| Formula | Symmetry | Case | Method | Remark | Result |
|---|---|---|---|---|---|
| amorphous Hf54Mn42Si4 oxide | - | - | ML-r²SCAN+rVV10 | a learned potential made the glass | density 6.77 g/cm^3 |
| interface of Al$_{0.375}$Ga$_{0.625}$As$_{0.9375}$Sb$_{0.0625}$ with SiGe (87.5% Ge), coherently strained to (001)-oriented Si$_{0.835}$Ge$_{0.165}$ | - | - | ML-HSE06 + spin-orbit coupling | this method failed a lab check | conduction band offset ΔE$_c$ (positive if lower in the first layer) -0.07 eV |
| V3Os on amorphous HfSiO4 | - | - | ML-r²SCAN | a learned potential made the glass; this method failed a lab check | Φ$_m$,eff 4.17 eV |
| ZnTiO$_3$ (zinc metatitanate) | R$\bar{3}$ | point defect Co$_{Zn}$ | ML-r²SCAN with HSE06 band edges | further charges may be stable | ε(0/-) − E$_v$ 4.08 eV |
| non-crystalline Te-La-In-Ga (16 at.% La, 3 at.% In and 3 at.% Ga, balance Te) | - | - | ML-r²SCAN+rVV10 | a learned potential made the glass | formation energy per atom -0.41 eV per atom |
| GdHf6NbO16 | P1 | Gd on Nb's site, in the growth that favours it most | ML-r²SCAN with HSE06 band edges | further charges may be stable | midgap formation energy -0.11 eV |
| C (carbon) | P6$_3$/mmc | dilute point defect N$_{C}$ | ML-r²SCAN+rVV10 | - | E$_{sol}$ relative to the pure solute element 1.02 eV |
| RbLiPu$_2$S$_4$ (rubidium lithium plutonium sulfide) | Cmcm | - | ML-r²SCAN and HSE06 | - | static ε$_r$ 13.4 |
| Sr$_2$AgAuSb$_2$ (strontium silver gold antimonide) | P$\bar{6}$m2 | - | ML-r²SCAN+rVV10 | - | B$_0$ 52 GPa |
| Lu$_3$Si$_5$/AlP(001) Schottky contact | - | - | ML-r²SCAN | - | interfacial energy γ 0.30 J m⁻² |
| KNa$_3$Cr$_4$Te$_8$ (potassium sodium chromium telluride) | R$\bar{3}$m | - | ML-HSE | - | predicted energy gap 0.18 eV |
| amorphous Ge oxynitride with 19% N | - | - | ML-HSE | a learned potential made the glass | predicted bandgap energy with band tails included 3.60 eV |